Estimates for ideal, clean interfaces

{"formula": "Co2FeAl (110) (Fm-3m)/LaGaO3 (001) (Pnma)", "xc": "estimated r2SCAN+rVV10", "remark": "this method failed a lab check: work of separation", "work of separation [J/m²]": 1.49}
{"formula": "Ta (110) (Im-3m)/LaRu2 (100) (Fd-3m)", "xc": "estimated r2SCAN+rVV10", "work of separation [J/m²]": 4.24}
{"formula": "NbGa3 (101) (I4/mmm)/LaRh2 (111) (Fd-3m)", "xc": "estimated r2SCAN+rVV10", "work of separation [J/m²]": 3.22}
{"formula": "CdBr2 (0001) (P63mc)/InGaO3 (10-10) (P63/mmc)", "xc": "estimated r2SCAN+rVV10", "work of separation [J/m²]": 0.25}
{"formula": "BaS (100) (Fm-3m)/Ho2O2Se (0001) (P-3m1)", "xc": "estimated r2SCAN+rVV10", "work of separation [J/m²]": 0.49}
{"formula": "PdSb2 (110) (Pa-3)/ZrB12 (110) (Fm-3m)", "xc": "estimated r2SCAN+rVV10", "work of separation [J/m²]": 2.4}
{"formula": "YZn (100) (Pm-3m)/Tm (10-11) (P63/mmc)", "xc": "estimated r2SCAN+rVV10", "work of separation [J/m²]": 2.59}
{"formula": "P4/nmm InBi(001) on P63/mmc TiSe(10-10)", "xc": "estimated r2SCAN+rVV10", "work of separation [J/m²]": 0.46}
{"formula": "Pmc21 AlGaN2(110) [wurtzite (10-10)] on Immm LiC(101)", "xc": "estimated r2SCAN+rVV10", "work of separation [J/m²]": 1.12}
{"formula": "Nb4O5 (100) (P42/nmc)/CdS (110) (F-43m)", "xc": "estimated r2SCAN+rVV10", "remark": "this method failed a lab check: work of separation", "work of separation [J/m²]": 1.87}
{"formula": "Ca4Sb2O (001) (I4/mmm)/ScAlN2 (010) (Pmc21) [wurtzite (10-10)]", "xc": "estimated r2SCAN+rVV10", "work of separation [J/m²]": 1.01}
{"formula": "Rh2P (111) (Fm-3m)/SrTe (100) (Fm-3m)", "xc": "estimated r2SCAN+rVV10", "remark": "this method failed a lab check: work of separation", "work of separation [J/m²]": 1.09}
{"formula": "V2AlC (0001) (P63/mmc)/Ca2Al2O5 (010) (Ima2)", "xc": "estimated r2SCAN+rVV10", "remark": "this method failed a lab check: work of separation", "work of separation [J/m²]": 2.4}
{"formula": "PbTiO3 (100) (P4mm)/Mg2NF (100) (I41/amd)", "xc": "estimated r2SCAN+rVV10", "work of separation [J/m²]": 1.84}
{"formula": "HfB12 (111) (Fm-3m)/RuAl2 (001) (Fddd)", "xc": "estimated r2SCAN+rVV10", "remark": "this method failed a lab check: work of separation", "work of separation [J/m²]": 4.27}
{"formula": "TaMoN (001) (P4/nmm)/Tc (0001) (P63/mmc)", "xc": "estimated r2SCAN+rVV10", "work of separation [J/m²]": 2.86}
{"formula": "NbRuSb (110) (F-43m)/MgS (100) (Fm-3m)", "xc": "estimated r2SCAN+rVV10", "work of separation [J/m²]": 1.05}
{"formula": "Ir (111) (Fm-3m)/AgBr (100) (Fm-3m)", "xc": "estimated r2SCAN+rVV10", "remark": "this method failed a lab check: work of separation", "work of separation [J/m²]": 1.45}
{"formula": "V3B2 (100) (P4/mbm)/W (100) (Im-3m)", "xc": "estimated r2SCAN+rVV10", "work of separation [J/m²]": 5.95}
{"formula": "LaSn3 (100) (Pm-3m)/ThSe (100) (Fm-3m)", "xc": "estimated r2SCAN+rVV10", "work of separation [J/m²]": 1.5}
{"formula": "CaAg (001) (Cmcm)/IrGe (011) (Pnma)", "xc": "estimated r2SCAN+rVV10", "work of separation [J/m²]": 2.43}
{"formula": "Fm-3m Ag(110) on R-3m RbHoSe2(11-20)", "xc": "estimated r2SCAN+rVV10", "remark": "this method failed a lab check: work of separation", "work of separation [J/m²]": 0.9}
{"formula": "TaTe4 (100) (P4/mcc)/SiO2 (100) (P41212)", "xc": "estimated r2SCAN+rVV10", "remark": "this method failed a lab check: work of separation", "work of separation [J/m²]": 1.04}
{"formula": "Ta2Se (001) (P4/nmm)/SiO2 (100) (P41212)", "xc": "estimated r2SCAN+rVV10", "remark": "this method failed a lab check: work of separation", "work of separation [J/m²]": 0.9}